Properties predicted by machine learning for materials that may not exist (not first-principles results).

Crystal, Symmetry, Method, Result
V6RuGe, Pm-3, "ML-r²SCAN, quasi-harmonic to first order", average linear CTE at room temperature (r2SCAN) 7.0 10⁻⁶/K
NaCd3, Fm-3m, ML-r2SCAN, mean linear CTE at room temperature 33.6 10⁻⁶/K
Ba2RuH6, Fm-3m, "ML-r²SCAN, quasi-harmonic to first order", average linear CTE at room temperature (r2SCAN) 17.5 10⁻⁶/K
Sr2Ge3WO11, Pbam, ML-r2SCAN, mean linear CTE at room temperature 7.5 10⁻⁶/K
Al8As7P, F-43m, ML-r2SCAN, mean linear CTE at room temperature 4.3 10⁻⁶/K
Nb4O5, P42/nmc, ML-r2SCAN, mean linear CTE at room temperature 5.4 10⁻⁶/K
Ni25Si9, P-3, "ML-r²SCAN, quasi-harmonic to first order", average linear CTE at room temperature (r2SCAN) 11.1 10⁻⁶/K
GaVS4, P3121, ML-r2SCAN, mean linear CTE at room temperature 18.2 10⁻⁶/K
germanium(IV) sulfide (GeS2), P-3m1, ML-r²SCAN+rVV10, mean linear CTE at room temperature 13.2 10⁻⁶/K
NdRh3C, Pm-3m, "ML-r²SCAN, quasi-harmonic to first order", average linear CTE at room temperature (r2SCAN) 9.3 10⁻⁶/K
Ba6Mg6TiO14, C2/m, ML-r2SCAN, mean linear CTE at room temperature 12.0 10⁻⁶/K
MgIn2S4, Imma, "ML-r²SCAN, quasi-harmonic to first order", average linear CTE at room temperature (r2SCAN) 7.2 10⁻⁶/K
Y16VRh15, Fm-3m, ML-r2SCAN, mean linear CTE at room temperature 10.1 10⁻⁶/K
Y6LuTa4IrC2N9, P-6m2, "ML-r²SCAN, quasi-harmonic to first order", average linear CTE at room temperature (r2SCAN) 6.6 10⁻⁶/K
MnPO3, R-3, "ML-r²SCAN, quasi-harmonic to first order", average linear CTE at room temperature (r2SCAN) 8.0 10⁻⁶/K
V2RhC, R3m, "ML-r²SCAN, quasi-harmonic to first order", average linear CTE at room temperature (r2SCAN) 6.9 10⁻⁶/K